Machine-learning estimates, not calculations

According to surrogate r²SCAN+rVV10, niobium-tin(110) [Pm$\bar{3}$n] grown on Ti$_2$AlC(0001) [P6$_3$/mmc] has a W$_{sep}$ of 4 J m-2.
According to surrogate r²SCAN+rVV10, Fm-3m Rh(110) on P63mc ZnO(10-10) (remark: this method failed a lab check: work of separation) has a W$_{sep}$ of 1.9 J m-2.
According to surrogate r²SCAN+rVV10, ZrRu(100) [Pm$\bar{3}$m] grown on MgAg(110) [Pm$\bar{3}$m] has a W$_{sep}$ of 3.2 J m-2.
At the surrogate r²SCAN+rVV10 level, lithium(100) [Im$\bar{3}$m] grown on silicon(111) [Fd$\bar{3}$m] (remark: this method failed a lab check: work of separation) shows a W$_{sep}$ of 2.5 J m-2.
At the surrogate r²SCAN+rVV10 level, Sb$_2$Te(0001) [P$\bar{3}$m1] grown on cadmium diphosphide (100) [Pna2$_1$] (remark: this method failed a lab check: work of separation) shows a W$_{sep}$ of 0.5 J m-2.
At the surrogate r²SCAN+rVV10 level, aluminum antimonide (111)B [F$\bar{4}$3m] grown on magnesium iodide (01$\bar{1}$1) [P$\bar{3}$m1] shows a W$_{sep}$ of 0.3 J m-2.
At the surrogate r²SCAN+rVV10 level, calcium(111) [Fm$\bar{3}$m] grown on Zr$_5$Te$_6$(10$\bar{1}$0) [P$\bar{3}$m1] shows a W$_{sep}$ of 1.5 J m-2.
At the surrogate r²SCAN+rVV10 level, Y$_5$Ge$_3$(10$\bar{1}$0) [P6$_3$/mcm] grown on tungsten(110) [Im$\bar{3}$m] shows a W$_{sep}$ of 3.6 J m-2.
According to surrogate r²SCAN+rVV10, NbAu$_2$(10$\bar{1}$0) [P6/mmm] grown on sodium iodide (110) [Fm$\bar{3}$m] (remark: this method failed a lab check: work of separation) has a W$_{sep}$ of 1.1 J m-2.
At the surrogate r²SCAN+rVV10 level, antimony trisulfide (101) [Pnma] grown on silicon(110) [Fd$\bar{3}$m] shows a W$_{sep}$ of 1.3 J m-2.
According to surrogate r²SCAN+rVV10, barium stannate (110) [Pm$\bar{3}$m] grown on lanthanum lutetium oxide (001) [Pnma] has a W$_{sep}$ of 3 J m-2.
At the surrogate r²SCAN+rVV10 level, tantalum nitride (10$\bar{1}$0) [P$\bar{6}$m2] grown on tungsten(110) [Im$\bar{3}$m] shows a W$_{sep}$ of 3.5 J m-2.
At the surrogate r²SCAN+rVV10 level, palladium silicide (10$\bar{1}$0) [P$\bar{6}$2m] grown on CsS(011) [Immm] (remark: this method failed a lab check: work of separation) shows a W$_{sep}$ of 0.6 J m-2.
According to surrogate r²SCAN+rVV10, F-43m LuNiSb(110) on P21/c As2Se3(010) has a W$_{sep}$ of 1.3 J m-2.
According to surrogate r²SCAN+rVV10, Nb$_5$Te$_4$(100) [I4/m] grown on Zr$_3$AlN(001) [Cmcm] has a W$_{sep}$ of 1 J m-2.
According to surrogate r²SCAN+rVV10, P63/mmc ZrNi3(10-10) on P63/mmc Os(10-10) has a W$_{sep}$ of 6.2 J m-2.